Estimated by a model fitted to DFT

At the ML-estimated r²SCAN+rVV10 level, P-421c Pd4Se(001) on Fm-3m ZrN(100) shows a work of separation of 2.9 J/m².
According to ML-estimated r²SCAN+rVV10, Pnma PrScO₃ (001) with a Pm-3m LaMg (110) overlayer (remark: this method failed a lab check: work of separation) has a work of separation of 1.7 J/m².
According to ML-estimated r²SCAN+rVV10, Pm-3m Ti₃InN (111) with a Fm-3m Al (111) overlayer has a work of separation of 2.9 J/m².
According to ML-estimated r²SCAN+rVV10, R-3m RbDyO₂ (10-14) with a P6₃/mmc Tb (10-11) overlayer (remark: this method failed a lab check: work of separation) has a work of separation of 1.3 J/m².
At the ML-estimated r²SCAN+rVV10 level, R3m NiS(02-21) on R-3m AgInO2(01-12) (remark: this method failed a lab check: work of separation) shows a work of separation of 0.9 J/m².
According to ML-estimated r²SCAN+rVV10, Pna2₁ MgSiN₂ (100) with a P-3m1 PtSe₂ (0001) overlayer (remark: this method failed a lab check: work of separation) has a work of separation of 0.7 J/m².
At the ML-estimated r²SCAN+rVV10 level, Fm-3m PbSe (100) with a F-43m ScPtSb (110) overlayer shows a work of separation of 1.2 J/m².
According to ML-estimated r²SCAN+rVV10, Pm-3m FeRh(100) on P-6m2 TaN(11-20) has a work of separation of 4.5 J/m².